InAs$_{0.5}$P$_{0.3125}$Sb$_{0.1875}$/InAs interface, coherently strained to (001)-oriented GaSb by ML-HSE06+SOC (remark: this method failed a lab check) => hole barrier from the first layer into the second 0.10 eV
TbZn$_{4}$Sb$_{3}$Se$_{9}$S (#15), calculated at 300 K by ML-r2SCAN+rVV10 => isotopically pure lattice thermal conductivity 1.03 W/(m K)
Sc3FeC4 on CdTe(110) by ML-r²SCAN => interface energy -0.11 J/m²
Sr$_{4}$ZrSb$_{4}$ (#2) by ML-r²SCAN => bulk modulus 32.4 GPa
Lu$_{2}$Hf$_{2}$O$_{7}$ (#227), point defect Lu$_\text{Hf}$, in the growth limit that most favours this defect by ML-r2SCAN with HSE06 band edges (remark: further charges may be stable) => formation energy with Fermi level in mid gap 0.03 eV
(100)-oriented TlB$_{2}$AlAs$_{4}$ surface (#82) by ML-r²SCAN => ionization energy 4.99 eV
a-Si$_{0.46}$La$_{0.31}$Ti$_{0.23}$O$_{1.84}$ by ML-r²SCAN (remark: a learned potential made the glass) => static dielectric constant 13.6
C10H2N4O8Pb3 (C2/c) by ML-r2SCAN+rVV10 => energy of formation -0.63 eV/atom
NiAu$_{2}$As$_{2}$ (#2) by ML-r2SCAN+rVV10 => shear modulus 24.3 GPa
TiMoPdB$_{6}$ (#187) by ML-r²SCAN => estimated band gap 0.00 eV
β-Al0.25In0.5Ga1.25O3/β-Lu2O3 on β-Al0.5Ga1.5O3(−201) by an ML model of a dielectric-dependent hybrid+SOC (remark: this method failed a lab check) => hole barrier from the first layer into the second -0.33 eV
YAgSO (#47) by ML-r2SCAN+rVV10 (remark: without LO-TO splitting) => top optical phonon 528 cm-1